Neither calculated nor measured, every value below is a machine-learned model's estimate of what the named method would find. Some random noise has been added.

Within the estimated HSE06 approximation, the neutral-state binding energy for Ag at an interstitial site adjacent to an interstitial Zr atom in SiO2 (P3221) takes the value 0.9 eV.
With the estimated r2SCAN functional, the dopant segregation energy for one S atom in an interstitial position at the interface that Si(111) forms with Mg (remark: an idealized interface) works out to -4.6 eV.
The estimated r2SCAN number for the interface segregation energy (lowest-energy interface site minus semiconductor bulk site) of a single Bi atom replacing Ge at an interface site in the CoSi (FeSi type)/Ge(111) stack (remark: an idealized interface) is -1.07 eV.
Evaluating the segregation energy (minimum dopant energy over interface sites minus its energy within the semiconductor) for substitutional Sn at the interface between Cr (bcc) and Ge(001) (remark: an idealized interface) with estimated r2SCAN gives about -0.3 eV.
Modelling the Pd-on-Si substitution as a nearest neighbour of a single Re atom replacing Si in silicon with estimated HSE06, one finds that the defect-pair binding energy (all species neutral, positive for attraction) is 0.55 eV.
We consider substitutional S on the O site as a nearest neighbour of S at a site normally held by O in β-Ga2O3 (remark: all defects neutral), for which the estimated HSE06 defect-pair binding energy is about -0.8 eV.
As for an empty O lattice site immediately neighbouring Cu at a site normally held by Zr in Hf0.5Zr0.5O2 in hafnia's polar orthorhombic form, with Hf and Zr in alternate (001) planes, the pair stabilization energy (energy saved by combining two neutral defects into a neutral complex) with estimated HSE06 comes out at 5.8 eV.
System: Au(111) in contact with BaO-ended cubic perovskite-type BaZrO3(001) across an interface containing F at a coverage of 1/3 ML (remark: not checked against measurements); functional: estimated r2SCAN; film-substrate work of separation (including relaxation, with the impurity remaining on the surface where it is more stable): 0.14 J/m².
Going by estimated HSE06, the overall binding energy for the N3AlV complex in Ge (remark: all defects neutral) should be 5.6 eV.
For the Au_i defect immediately neighbouring the Ag interstitial in SiGe (F-43m), estimated HSE06 gives the pair stabilization energy (energy saved by combining two neutral defects into a neutral complex) as about 1.58 eV.
Estimated segregation energy (dopant energy at the best interface site minus that inside the semiconductor) for substitutional Bi placed at the Yb-on-Si(110) interface (remark: an idealized interface) (estimated r2SCAN): about -2.4 eV.
Estimated r2SCAN puts the segregation energy per atom (most stable interface position minus a position inside the semiconductor) for Mg at a site normally held by Si located at the SiGe(001)/Au boundary (remark: an idealized interface) at -2.2 eV.
In the estimated HSE06 description of a complex of one vacancy and four Ge on adjoining lattice sites in Si (Fd-3m) with a single B interstitial attached (remark: all defects neutral), the binding energy of the added interstitial is 6.6 eV.
For an interface between CaGe (CrB type) and Si(110) containing a single Bi atom replacing Si (remark: an idealized interface), the dopant segregation energy (positive if the dopant prefers the semiconductor interior to every interface site) expected from estimated r2SCAN is -1.59 eV.
Result for the 1NN complex of Hf occupying one Ti site with a single Mn interstitial in tetragonal SrTiO3 (remark: all defects neutral), estimated HSE06 level, pairwise binding energy: 1.2 eV.
The value we adopt for the estimated HSE06 defect-pair binding energy (all species neutral, positive for attraction) of a complex of substitutional Au on the Si site and a single O atom replacing Si at nearest-neighbour separation in SiGe, ordered as zinc blende (the real alloy is random) is 1.6 eV.
When the nearest-neighbour pair of interstitial Pt and the O interstitial in bixbyite In2O3 is treated with estimated HSE06, the neutral-state binding energy is 2.05 eV.
For substitutional Bi sitting between the TiCu (relaxed from COD 1524654) film and the Si(001) surface (remark: an idealized interface), the estimated r2SCAN segregation energy (negative when the best interface site is more stable than a site inside the semiconductor) is -0.4 eV.
